1. Ba3Ca3Sc2Tl2O12 (P21): ML-DFT-r2SCAN static relative permittivity 22.3
2. C5H7Br2ClN2O (P21/c): ML-DFT-r2SCAN B0 12.7 GPa
3. Fm-3m LiCl(100) on P4/nmm BaHCl(001): ML-r2SCAN+rVV10 (remark: this method failed a lab check) interface separation energy 0.28 J m⁻²
4. ZnIn2Se4(100) (I-4)/Ga2O3(100) (C2/m) heterojunction: ML-r2SCAN+rVV10 with HSE06 band edges valence band lineup (ZnIn2Se4 measured from Ga2O3) 0.95 eV